Estimates for ideal, clean interfaces

| Compound | Method | Remark | Work of separation [J/m²] |
|---|---|---|---|
| P4/mmm FeNi(101) on Fm-3m NdTe(100) | estimated r2SCAN+rVV10 | - | 2 |
| CuAu(101)/monazite-structured LaPO$_4$(001) | estimated r2SCAN+rVV10 | this method failed a lab check: a work of adhesion's change between two substrates | 0.7 |
| Pnma PdGe(011) on Fm-3m Al(100) | estimated r2SCAN+rVV10 | - | 1.9 |
| film of Sr$_2$Nb$_5$O$_9$(001) on AuBr(001) | estimated r2SCAN+rVV10 | this method failed a lab check: work of separation | 1 |
| film of GdSb(100) on Nb$_5$Se$_4$(100) | estimated r2SCAN+rVV10 | - | 1.1 |
| film of RbIO$_3$(11$\bar{2}$0) on ZrSe$_3$(001) | estimated r2SCAN+rVV10 | - | 0.2 |
| film of Fe$_2$B(001) on Bi$_2$Se$_3$(0001) | estimated r2SCAN+rVV10 | this method failed a lab check: work of separation | 1.8 |
| film of Os(0001) on V$_5$Si$_3$(110) | estimated r2SCAN+rVV10 | - | 5.9 |